Approximate values from a learned model for known or invented materials.

[ML-r2SCAN+rVV10] Rb₂NaGaAs₂ in Ibam, No. 72, (211) facet: E_vac − E_VBM = 2.95 eV
[ML-r²SCAN] AgHF₂ in Pa-3, No. 205, (111) facet: E_vac − E_VBM = 6.95 eV
[ML-r2SCAN+rVV10] K₃B₆Te₁₀Br in R3m, No. 160, (21-31) facet: E_vac − E_VBM = 4.70 eV
[ML-r2SCAN+rVV10] LaCrO4 in P21/c, (010) surface: E_vac − E_VBM = 4.78 eV
[ML-r2SCAN+rVV10] PIrSe in P2₁/c, No. 14, (100) facet: E_vac − E_VBM = 5.50 eV
[ML-r²SCAN] Tl2VCu6C2O11 in Fdd2, (310) surface: E_vac − E_VBM = 4.64 eV
[ML-r²SCAN] BaHg₂N₂ in I4₁/amd, No. 141, (001) facet: E_vac − E_VBM = 3.78 eV
[ML-r²SCAN] Ag₂ZnSiTe₄ in Pc, No. 7, (101) facet: E_vac − E_VBM = 5.28 eV
[ML-r²SCAN] Cs₃TlF₆ in I4/mmm, No. 139, (001) facet: E_vac − E_VBM = 6.26 eV
[ML-r²SCAN] Li₆InN₃ in C2/m, No. 12, (131) facet: E_vac − E_VBM = 3.24 eV
[ML-r²SCAN] C₁₁H₁₉N₃O₃ in P1, No. 1, (011) facet: E_vac − E_VBM = 5.52 eV
[ML-r²SCAN] PtIn₁₆Se₇S₁₆ in C2, No. 5, (10-1) facet: E_vac − E_VBM = 5.77 eV
[ML-r2SCAN+rVV10] Mg₂TeS in Pna2₁, No. 33, (010) facet: E_vac − E_VBM = 6.25 eV
[ML-r²SCAN] LiCaAgSiS4 in I-4, (100) surface: E_vac − E_VBM = 6.01 eV
[ML-r²SCAN] Cs₄Mg₂PbSn in Amm2, No. 38, (011) facet: E_vac − E_VBM = 1.92 eV
[ML-r2SCAN+rVV10] GeTeS in P2₁/c, No. 14, (001) facet: E_vac − E_VBM = 5.62 eV
[ML-r²SCAN] Cs2Mg3Pb2 in Ibam, (110) surface: E_vac − E_VBM = 2.08 eV
[ML-r²SCAN] Ga₂CS in P-3m1, No. 164, (0001) facet: E_vac − E_VBM = 6.00 eV
[ML-r²SCAN] Ac₄Y₂Pb₃S₁₂ in I-42d, No. 122, (001) facet: E_vac − E_VBM = 5.14 eV
[ML-r²SCAN] Zr2SbON3 in P-3m1, (10-13) surface: E_vac − E_VBM = 4.62 eV
[ML-r2SCAN+rVV10] InW5O15F3 in Cm, (010) surface: E_vac − E_VBM = 8.31 eV
[ML-r2SCAN+rVV10] Ba2S3 in Cm, (001) surface: E_vac − E_VBM = 4.19 eV
[ML-r2SCAN+rVV10] YMg3P3 in P-31m, (11-20) surface: E_vac − E_VBM = 4.68 eV
[ML-r²SCAN] Ca₃H₅Cl in Cmcm, No. 63, (110) facet: E_vac − E_VBM = 4.78 eV